A fitted model's guesses for known or invented materials (not simulated directly)

* In0.5Al0.3125Ga0.1875As/In0.5Al0.4375Ga0.0625As on InP(001): ML-HSE06 + spin-orbit coupling (remark: this method failed a lab check) ΔE_c (second layer relative to the first layer) 0.13 eV
* CdTe–HgₓMg₁₋ₓTe (x = 0.1875) heterointerface on a (001) MgSe substrate: ML-HSE06 + spin-orbit coupling (remark: this method failed a lab check) ΔE_c (second layer relative to the first layer) 0.35 eV
* InₓGa₁₋ₓAs (x = 0.25)–GaAs₁₋ₓPₓ (x = 0.5625) heterointerface on a (001) Si₀.₅Ge₀.₅ substrate: ML-HSE06 + spin-orbit coupling (remark: this method failed a lab check) ΔE_c (second layer relative to the first layer) 0.47 eV
* InₓAl₁₋ₓAs (x = 0.5625)–In₀.₁₈₇₅Al₀.₈₁₂₅As₀.₃₇₅Sb₀.₆₂₅ heterointerface on a (001) InAs substrate: ML-HSE06 + spin-orbit coupling (remark: this method failed a lab check) ΔE_c (second layer relative to the first layer) 0.75 eV
* GaAs–AlAs₁₋ₓPₓ (x = 0.4375) heterointerface on a (001) AlAs substrate: ML-HSE06 + spin-orbit coupling (remark: this method failed a lab check) ΔE_c (second layer relative to the first layer) -0.09 eV
* In₀.₄₃₇₅Al₀.₄₃₇₅Ga₀.₁₂₅As₀.₀₆₂₅Sb₀.₉₃₇₅–ZnTe heterointerface on a (110) ZnTe substrate: ML-HSE06 + spin-orbit coupling (remark: this method failed a lab check) ΔE_c (second layer relative to the first layer) 0.39 eV
* InₓAl₁₋ₓSb (x = 0.875)–In₀.₂₅Al₀.₇₅As₀.₂₅Sb₀.₇₅ heterointerface on a (001) In₀.₇₅Ga₀.₂₅Sb substrate: ML-HSE06 + spin-orbit coupling (remark: this method failed a lab check) ΔE_c (second layer relative to the first layer) 0.37 eV
* Si₀.₂₁₈₇₅Ge₀.₆₅₆₂₅Sn₀.₁₂₅–Si₁₋ₓGeₓ (x = 0.84375) heterointerface on a (001) Si substrate: ML-HSE06 + spin-orbit coupling (remark: this method failed a lab check) ΔE_c (second layer relative to the first layer) 0.12 eV
* AlAs–In₀.₂₅Al₀.₇₅As₀.₅₆₂₅Sb₀.₄₃₇₅ heterointerface on a (001) InP substrate: ML-HSE06 + spin-orbit coupling (remark: this method failed a lab check) ΔE_c (second layer relative to the first layer) 0.40 eV
* In₀.₆₈₇₅Al₀.₀₆₂₅Ga₀.₂₅As–Hg₀.₆₂₅Cd₀.₃₇₅S₀.₈₇₅Se₀.₁₂₅ heterointerface on a (001) InP substrate: ML-HSE06 + spin-orbit coupling (remark: this method failed a lab check) ΔE_c (second layer relative to the first layer) -0.47 eV
* GaAs₁₋ₓSbₓ (x = 0.6875)–Al₀.₃₁₂₅Ga₀.₆₈₇₅As₀.₇₅Sb₀.₂₅ heterointerface on a (110) InP substrate: ML-HSE06 + spin-orbit coupling (remark: this method failed a lab check) ΔE_c (second layer relative to the first layer) -0.15 eV
* GaAs₁₋ₓSbₓ (x = 0.5625)–In₀.₁₈₇₅Al₀.₈₁₂₅As₀.₂₅Sb₀.₇₅ heterointerface on a (001) Al₀.₅Ga₀.₅As substrate: ML-HSE06 + spin-orbit coupling (remark: this method failed a lab check) ΔE_c (second layer relative to the first layer) -0.20 eV